Predictions of a model fitted to DFT:

ML-r2SCAN run on CoPd3Al6 (P3m1) finished: absorption of a small sphere in water (400 to 700 nm) = 20 μm²/μm³
ML-r²SCAN+rVV10 shifted to the HSE06 gap run on PbScTlBr6 (P-31c) finished: refractive index at 589 nm (along c) = 2.1
ML-r2SCAN run on K11V7Cd3O26 (Pm) finished: longitudinal sound speed = 4.5 km/s
ML-r2SCAN run on Ca3RhPd4 (P4/mmm) (remark: probably metallic, and in good metals electrons carry most of the heat) finished: minimum lattice thermal conductivity = 0.64 W/(m K)